Estimated by a model fitted to DFT

Formula, Functional, Remark, Result
P6/mmm ThIr5 (0001)/R-3 ZnTiO3 (0001) junction, surrogate r2SCAN+rVV10, this method failed a lab check: work of separation, ideal work of separation (W_sep) 2.39 J/m2
Cmcm ZrTe5 (010)/R-3m RbLuSe2 (0001) junction, surrogate r2SCAN+rVV10, this method failed a lab check: work of separation, ideal work of separation (W_sep) 0.44 J/m2
F-43m InP (100)/F-43m LiZnP (110) junction, surrogate r2SCAN+rVV10, -, ideal work of separation (W_sep) 0.81 J/m2
Im-3m Ta (100)/Cmcm CrB (010) junction, surrogate r2SCAN+rVV10, -, ideal work of separation (W_sep) 5.28 J/m2
P6_3/mmc Os (0001)/Fd-3m ZnAl2O4 (111) junction, surrogate r2SCAN+rVV10, this method failed a lab check: work of separation, ideal work of separation (W_sep) 2.93 J/m2
P6_3/mmc Re (0001)/P6_3/mmc Mg (10-10) junction, surrogate r2SCAN+rVV10, -, ideal work of separation (W_sep) 2.66 J/m2
Pmmn Cu3Al (100)/R-3m NaScO2 (0001) junction, surrogate r2SCAN+rVV10, this method failed a lab check: work of separation, ideal work of separation (W_sep) 0.6 J/m2
P6_3/mmc Ho (10-10)/Fm-3m TiC (100) junction, surrogate r2SCAN+rVV10, -, ideal work of separation (W_sep) 2.83 J/m2
Fm-3m CaS(100) on Pnma BaCl2(001), surrogate r2SCAN+rVV10, -, ideal work of separation (W_sep) 0.49 J/m2
P6_3/mmc PdTe (10-11)/P-3m1 Ta2C (01-11) junction, surrogate r2SCAN+rVV10, -, ideal work of separation (W_sep) 2.43 J/m2
I4_1/amd Zr9S2 (001)/Im-3m Ta (110) junction, surrogate r2SCAN+rVV10, -, ideal work of separation (W_sep) 3.97 J/m2
Cmmm CdUO4 (010)/I4/mmm Ba2ZrS4 (001) junction, surrogate r2SCAN+rVV10, -, ideal work of separation (W_sep) 0.61 J/m2
P4_2/nmc HfO2 (100)/I4_1/a ZrGeO4 (112) junction, surrogate r2SCAN+rVV10, -, ideal work of separation (W_sep) 1.3 J/m2
P6/mmm YB2 (10-11)/Cmce KO (110) junction, surrogate r2SCAN+rVV10, this method failed a lab check: work of separation, ideal work of separation (W_sep) 2.36 J/m2
Fm-3m InTe (110)/P6/mmm NbB2 (10-11) junction, surrogate r2SCAN+rVV10, -, ideal work of separation (W_sep) 1.38 J/m2
P-3m1 CaMg2Sb2 (10-11)/F-43m ZnTe (110) junction, surrogate r2SCAN+rVV10, -, ideal work of separation (W_sep) 0.32 J/m2
Pm-3m Sc3InN(110) on P-3m1 HfS2(0001), surrogate r2SCAN+rVV10, this method failed a lab check: work of separation, ideal work of separation (W_sep) 1.65 J/m2
Cmcm Pd3S (111)/Pm-3m ScPt (110) junction, surrogate r2SCAN+rVV10, -, ideal work of separation (W_sep) 3.2 J/m2
F-43m AlSb (111)B/F-43m GaSb (111)A junction, surrogate r2SCAN+rVV10, -, ideal work of separation (W_sep) 2.14 J/m2
P-4m2 InGaSb2 (100) [zincblende (110)]/Pm-3m CsHgF3 (100) junction, surrogate r2SCAN+rVV10, -, ideal work of separation (W_sep) 1.1 J/m2
Ir (001) coating on TaN-terminated tungsten carbide-structured TaN (10−11), surrogate r2SCAN+rVV10, "this method has passed no lab check, and failed one on pairs that react", separation work 4.65 J/m2
I-42d AgInS2 (110)/Cmcm BaPdS2 (110) junction, surrogate r2SCAN+rVV10, -, ideal work of separation (W_sep) 0.63 J/m2
I4/mcm W2B(101) on I4/mmm TiH2(101), surrogate r2SCAN+rVV10, -, ideal work of separation (W_sep) 3.83 J/m2
P6_3/mmc Sr (10-10)/Pm-3n Nb3Au (111) junction, surrogate r2SCAN+rVV10, -, ideal work of separation (W_sep) 2.19 J/m2
I-43m Pd16S7 (110)/P-3m1 Ag2F (01-11) junction, surrogate r2SCAN+rVV10, -, ideal work of separation (W_sep) 1.8 J/m2
P-6m2 NbN (10-11)/P6_3/mmc MnTe (10-12) junction, surrogate r2SCAN+rVV10, this method failed a lab check: work of separation, ideal work of separation (W_sep) 1.97 J/m2
Fdd2 Y3Ge5 (001)/I4_1/amd YSi2 (001) junction, surrogate r2SCAN+rVV10, -, ideal work of separation (W_sep) 2.04 J/m2
Pm-3n V3Sn (110)/P2_1/c Ba3As14 (010) junction, surrogate r2SCAN+rVV10, this method failed a lab check: work of separation, ideal work of separation (W_sep) 3.46 J/m2
Pnma Ir2Si (001)/P6/mmm YSi2 (10-10) junction, surrogate r2SCAN+rVV10, -, ideal work of separation (W_sep) 4.01 J/m2
Fm-3m GdSb (100)/R-3m PtCoO2 (0001) junction, surrogate r2SCAN+rVV10, -, ideal work of separation (W_sep) 3.71 J/m2
P2/c ScTaO4 (110)/P4/nmm LiOH (001) junction, surrogate r2SCAN+rVV10, -, ideal work of separation (W_sep) 0.55 J/m2
Pm-3m PrMg (111)/P-3m1 Sc2C (0001) junction, surrogate r2SCAN+rVV10, -, ideal work of separation (W_sep) 1.89 J/m2